# Output of a DFT surrogate for possibly hypothetical materials (not first-principles results)

When amorphous Ag47Te53 is calculated with ML-r2SCAN with HSE06's shift (remark: a learned potential made the glass; this method failed a lab check), the predicted Tauc gap is 0.77 eV. We ran ML-r2SCAN with HSE06's shift on amorphous P30S24Se9Te37 (remark: a learned potential made the glass; this method failed a lab check) and found that its predicted Tauc gap is 0.98 eV. When amorphous 59ZrO<sub>2</sub>-32HfO<sub>2</sub>-9SiO<sub>2</sub> (mol%) is calculated with ML-r2SCAN with HSE06's shift (remark: a learned potential made the glass; this method failed a lab check), the predicted Tauc gap is 5.23 eV. We ran ML-r2SCAN with HSE06's shift on amorphous 28.2In<sub>2</sub>O<sub>3</sub>-26.9GeO<sub>2</sub>-25.6SiO<sub>2</sub>-19.2SnO<sub>2</sub> (mol%) (remark: a learned potential made the glass; this method failed a lab check) and found that its predicted Tauc gap is 3.01 eV. We ran ML-r2SCAN with HSE06's shift on amorphous Si69B18Mg13 oxide (remark: a learned potential made the glass; this method failed a lab check) and found that its predicted Tauc gap is 7.17 eV. When amorphous 65.8SiO<sub>2</sub>-24.2Ta<sub>2</sub>O<sub>5</sub>-10.1Li<sub>2</sub>O (mol%) is calculated with ML-r2SCAN with HSE06's shift (remark: a learned potential made the glass; this method failed a lab check), the predicted Tauc gap is 5.12 eV. We ran ML-r2SCAN with HSE06's shift on amorphous 68.8SnO<sub>2</sub>-20.8ZnO-4.2La<sub>2</sub>O<sub>3</sub>-6.2MgO (mol%) (remark: a learned potential made the glass; this method failed a lab check) and found that its predicted Tauc gap is 2.54 eV. When a-Ba<sub>30</sub>S<sub>37</sub>Se<sub>33</sub> is calculated with ML-r2SCAN with HSE06's shift (remark: a learned potential made the glass; this method failed a lab check), the predicted Tauc gap is 2.27 eV.